Machine-learning estimates, not calculations

{"formula": "Fm-3m Rh2P(110) on Pnma CaSnO3(100)", "xc": "ML-r²SCAN+rVV10", "remark": "this method failed a lab check: work of separation", "work of separation [J/m²]": 1.67}
{"formula": "tetragonal SrO₂ (001)/rhombohedral InF₃ (101̄4) interface", "xc": "ML-r²SCAN+rVV10", "work of separation [J/m²]": 0.82}